orthorhombic Li2BiInS4 (Pccn), (100) face; ML-r2SCAN+D4; surface energy 0.4 J/m2
monoclinic InGa2YO6 (P2_1/m); ML-DFT-r2SCAN; electronic permittivity 4.1
ZrRh3 on AlN(000-1); ML-r2SCAN with HSE06 band edges (remark: this method failed a lab check); electron barrier 2.5 eV
tetragonal Ga2Te5 (121)/rhombohedral LiCoO2 (10-14) stack; ML-r2SCAN+rVV10 with HSE06 band edges; valence offset (film less substrate) 1.5 eV
trigonal TiS2 (0001)/hexagonal ZnO (10-10) stack; ML-r2SCAN+rVV10 with HSE06 band edges; valence offset (film less substrate) 0.8 eV
amorphous In36Pt35La29 oxide; ML-r2SCAN+rVV10 (remark: a learned potential made the glass); Young's modulus 82 GPa
hexagonal Ca4Hg4Se7S (P6_3); ML-DFT-r2SCAN; electronic permittivity 6.8
amorphous cobalt-silicon-boron (6 at.% Co, 18 at.% Si and 76 at.% B); ML-DFT-r2SCAN (remark: a learned potential made the glass); formation energy 0.1 eV/atom
Ag4GaTa3O12 (R-3), (07-72) surface; ML-DFT-r2SCAN; surface energy 0.9 J/m2
orthorhombic Ca2SiO4 (010)/orthorhombic BaCu2S2 (100) stack; ML-r2SCAN+rVV10 with HSE06 band edges; valence offset (film less substrate) -2.7 eV
YScZn3 (C2/m); ML-DFT-r2SCAN; plasma frequency 2.8 eV
cubic Nb3Au (111) on top of rhombohedral Al2O3 (0001); ML-r2SCAN+rVV10 with HSE06 band edges (remark: this method failed a lab check); electron barrier 3.8 eV
triclinic YPdF5 (P-1); ML-DFT-r2SCAN; mean electron effective mass 5 m_e
monoclinic Hf8Nb2Pb2O23 (Cm), (Pb_Hf + Hf_Pb) defect complex, charge: 0; ML-DFT-r2SCAN; energy to exchange two nearby atoms 1.5 eV
InGaP2 (110)/PdGe interface; ML-DFT-r2SCAN; interface energy 0.7 J/m²
tetragonal In (101) on top of tetragonal Cu2HgGeS4 (103); ML-r2SCAN+rVV10 with HSE06 band edges (remark: this method failed a lab check); electron barrier 0.3 eV
hexagonal Laves phase ScRu2, (10-10) face; ML-DFT-r2SCAN; surface energy 2.4 J/m2
In0.1875Ga0.8125Sb/In0.4375Al0.5625Sb on In0.5Al0.5As0.25Sb0.75(001); ML-HSE06+SOC (remark: this method failed a lab check); hole barrier from the first layer into the second 0.2 eV
ZrVSi on O-terminated diamond(111); ML-r2SCAN with HSE06 band edges (remark: this method failed a lab check); electron barrier 3.6 eV
amorphous Ge/Mg-doped Ta2O5 (13 cation % Ge and 9 cation % Mg); ML-r2SCAN with HSE06's shift (remark: a learned potential made the glass; this method failed a lab check); estimated Tauc gap 4.7 eV
orthorhombic SmPt2Ge (Pnma); ML-DFT-r2SCAN; phonon-limited resistivity at 300 K 83 μΩ cm
monoclinic CdHfSiO5 (C2/c); ML-r2SCANh; electronic permittivity 3.5
monoclinic ZnAlSiAs3 (P2/c); ML-r2SCAN+rVV10; bulk modulus 73 GPa
Ge/Al0.25Ga0.75As0.0625P0.9375 on Ge(001); ML-HSE06+SOC (remark: this method failed a lab check); hole barrier from the first layer into the second 0.9 eV